Estimated by a model fitted to DFT

Calculations on the H–W complex (H_i–W_Ti) in rutile (titanium(IV) oxide) with surrogate hybrid DFT (HSE06) (remark: shallow levels aren't counted) yield a (0/-1) level relative to the valence band maximum of 3.26 eV.
Calculations on the Ta–Mg complex (Ta_Al–Mg_La) in rhombohedral perovskite lanthanum aluminium oxide with ML-estimated hybrid DFT (HSE06) (remark: shallow levels aren't counted) yield a (+1/0) level relative to the valence band maximum of 4.59 eV.
Calculations on the Fe–vacancy complex (Fe_i–V_O) in hafnium(IV) oxide (Pca21) with surrogate hybrid DFT (HSE06) (remark: shallow levels aren't counted) yield a (+3/+2) level relative to the valence band maximum of 2.73 eV.
Calculations on Cd on Al's site next to Ge on Al's site in wurtzite AlN (P63mc) with estimated hybrid DFT (HSE06) (remark: shallow levels aren't counted) yield a (+1/0) level relative to the valence band maximum of 0.45 eV.
Calculations on Cl on P's site next to S on P's site in zinc-blende InP (F-43m) with ML-hybrid DFT (HSE06) (remark: shallow levels aren't counted) yield a (+3/+1) level relative to the valence band maximum of 0.79 eV.
Calculations on the O–La complex (O_In–La_Zn) in indium gallium zinc oxide (P2/m) (ordered arrangement of the alloy atoms) with ML-predicted hybrid DFT (HSE06) (remark: shallow levels aren't counted) yield a (+2/+1) level relative to the valence band maximum of 1.55 eV.
With ML-estimated hybrid DFT (HSE06), we obtain for the Zn–N complex (Zn_Si–N_O) in hafnon (hafnium(IV) silicate) (remark: shallow levels aren't counted) a (+2/+1) level relative to the valence band maximum of 1.81 eV.
With ML-estimated hybrid DFT (HSE06), we obtain for Ga on Zr's site next to W on Zr's site in monoclinic ZrO2 (P21/c) (remark: shallow levels aren't counted) a (-2/-3) level relative to the valence band maximum of 5.18 eV.
Calculations on the Si–Fe complex (Si_O–Fe_Si) in quartz (silicon(IV) oxide) (P3221) with surrogate hybrid DFT (HSE06) (remark: shallow levels aren't counted) yield a (0/-1) level relative to the valence band maximum of 4.8 eV.
Calculations on the Zn–Al complex (Zn_Mg–Al_Mg) in magnesium monoxide with ML-estimated hybrid DFT (HSE06) (remark: shallow levels aren't counted) yield a (+2/+1) level relative to the valence band maximum of 0.59 eV.
Calculations on the Cr–O complex (Cr_i–O_N) in disilicon dinitride oxide (Cmc21) with surrogate hybrid DFT (HSE06) (remark: shallow levels aren't counted) yield a (-1/-2) level relative to the valence band maximum of 6.01 eV.
With ML-predicted hybrid DFT (HSE06), we obtain for the Fe–C complex (Fe_Al–C_O) in α-aluminum(III) oxide (R-3c) (remark: shallow levels aren't counted) a (0/-1) level relative to the valence band maximum of 3.67 eV.
Calculations on the Se–Se complex (Se_O–Se_O) in hafnium zirconate (Pc) (ordered arrangement of the alloy atoms) with ML-predicted hybrid DFT (HSE06) (remark: shallow levels aren't counted) yield a (+4/+2) level relative to the valence band maximum of 1.54 eV.
With ML-predicted hybrid DFT (HSE06), we obtain for the Si–Na complex (Si_In–Na_In) in c-diindium trioxide (remark: shallow levels aren't counted) a (0/-1) level relative to the valence band maximum of 0.99 eV.
With estimated hybrid DFT (HSE06), we obtain for the Nb–Li complex (Nb_Ga–Li_Ga) in gallium(III) antimonide (remark: shallow levels aren't counted) a (-1/-2) level relative to the valence band maximum of 0.14 eV.
With estimated hybrid DFT (HSE06), we obtain for Be on Ga's site next to interstitial H in zinc-blende GaAs (F-43m) (remark: shallow levels aren't counted) a (0/-2) level relative to the valence band maximum of 1.34 eV.
With estimated hybrid DFT (HSE06), we obtain for the C–Ti complex (C_i–Ti_C) in 4H-carborundum (P63mc) (remark: shallow levels aren't counted) a (0/-1) level relative to the valence band maximum of 2.52 eV.
With ML-estimated hybrid DFT (HSE06), we obtain for Ge on B's site next to Sn on B's site in h-BN (P63/mmc) (remark: shallow levels aren't counted) a (+2/+1) level relative to the valence band maximum of 2.22 eV.
Calculations on the F–Cl complex (F_S–Cl_S) in molybdenite (moly disulfide) (P63/mmc) with estimated hybrid DFT (HSE06) (remark: shallow levels aren't counted) yield a (+2/+1) level relative to the valence band maximum of 0.22 eV.
Calculations on the Be–Mo complex (Be_i–Mo_Ce) in cubic ceric oxide with surrogate hybrid DFT (HSE06) (remark: shallow levels aren't counted) yield a (+4/+3) level relative to the valence band maximum of 2.29 eV.
With ML-predicted hybrid DFT (HSE06), we obtain for Ta on Sc's site next to interstitial Cu in cubic Sc2O3 (Ia-3) (remark: shallow levels aren't counted) a (+3/+1) level relative to the valence band maximum of 4.18 eV.
With ML-hybrid DFT (HSE06), we obtain for the Ti–Cl complex (Ti_Zn–Cl_Te) in zinc telluride (remark: shallow levels aren't counted) a (+2/+1) level relative to the valence band maximum of 0.24 eV.
With ML-hybrid DFT (HSE06), we obtain for the Ge–As complex (Ge_i–As_Si) in zinc-blende SiGe (ordered arrangement of the alloy atoms) (remark: shallow levels aren't counted) a (+1/0) level relative to the valence band maximum of 0.96 eV.
Calculations on the Fe–Cu complex (Fe_i–Cu_i) in elemental silicon with surrogate hybrid DFT (HSE06) (remark: shallow levels aren't counted) yield a (+1/0) level relative to the valence band maximum of 0.92 eV.
With ML-predicted hybrid DFT (HSE06), we obtain for the Ti–Na complex (Ti_Si–Na_Si) in beta-trisilicon tetranitride (remark: shallow levels aren't counted) a (-1/-2) level relative to the valence band maximum of 2.22 eV.
With estimated hybrid DFT (HSE06), we obtain for the Cl–Al complex (Cl_O–Al_La) in hexagonal lanthanum sesquioxide (remark: shallow levels aren't counted) a (+1/0) level relative to the valence band maximum of 4.85 eV.
With surrogate hybrid DFT (HSE06), we obtain for F on O's site next to Mo on Ti's site in tetragonal SrTiO3 (I4/mcm) (remark: shallow levels aren't counted) a (+3/+2) level relative to the valence band maximum of 2.59 eV.
Calculations on the Na–Mn complex (Na_i–Mn_i) in diamond (carbon) with surrogate hybrid DFT (HSE06) (remark: shallow levels aren't counted) yield a (+3/+2) level relative to the valence band maximum of 0.94 eV.
With ML-estimated hybrid DFT (HSE06), we obtain for the Zn–Hf complex (Zn_Y–Hf_Y) in cubic yttrium sesquioxide (remark: shallow levels aren't counted) a (+2/+1) level relative to the valence band maximum of 0.62 eV.
Calculations on F on S's site next to interstitial vanadium (V, which isn't a vacancy) in zinc-blende ZnS (F-43m) with estimated hybrid DFT (HSE06) (remark: shallow levels aren't counted) yield a (+3/+2) level relative to the valence band maximum of 0.74 eV.
With estimated hybrid DFT (HSE06), we obtain for the Te–Mn complex (Te_O–Mn_Ge) in rutile germanium(IV) oxide (remark: shallow levels aren't counted) a (+5/+3) level relative to the valence band maximum of 0.26 eV.
With ML-hybrid DFT (HSE06), we obtain for K on Be's site next to Si on O's site in wurtzite BeO (P63mc) (remark: shallow levels aren't counted) a (+3/+2) level relative to the valence band maximum of 2.53 eV.